Approximate values from a learned model for materials that may not exist (not simulated directly)

We ran ML-r2SCAN+rVV10 with HSE06 band edges on the rhombohedral TeO3(0001)/cubic CaSe(100) interface and found that its valence offset (film less substrate) is -2.32 eV.